Surrogate-model predictions

Ge on Si's site next to Na on Si's site in alpha-quartz SiO2 in P3221 was studied in estimated HSE06 (remark: shallow levels aren't counted), where its (-1/0) thermodynamic transition level above the valence band edge equals 2.02 eV.
Within ML-HSE06, Se on O's site next to a vacancy of O in monoclinic HfO2 in P21/c is found to have a binding energy of the complex for (Se_O-V_O) (q = +8) formed from Se_O (q = +6) + V_O (q = +2) (positive = bound) of -1.77 eV.
Within surrogate HSE06, a B_C-Pt_C pair in 4H-silicon carbide in #186 is found to have a binding energy of the complex for neutral pair from neutral constituents (positive = bound) of 1.83 eV.
A Mn_Si-Sc_Hf pair in tetragonal hafnium orthosilicate in #141 was studied in ML-estimated HSE06, where its binding energy of the complex for (Mn_Si-Sc_Hf) (q = +1) formed from Mn_Si (q = +2) + Sc_Hf (q = -1) (positive = bound) equals 0.93 eV.